{"formula": "LiAlSi2O6", "sg": "C2/c", "case": "(110) surface, from the bulk band edges", "xc": "ML-HSE06", "ionization energy [eV]": 9.24}
{"formula": "orthorhombic BaSrMgAsP", "sg": "Cmc2_1, no. 36", "case": "(010) slab, from the bulk band edges", "xc": "ML-HSE06", "ionization energy [eV]": 3.04}
{"formula": "rutile copper(II) fluoride", "sg": "P4_2/mnm, no. 136", "case": "(101) slab, from the bulk band edges", "xc": "ML-HSE06", "ionization energy [eV]": 8.60}
{"formula": "Ba4OsO6", "sg": "R-3c", "case": "(11-20) surface, from the bulk band edges", "xc": "ML-r²SCAN", "ionization energy [eV]": 1.83}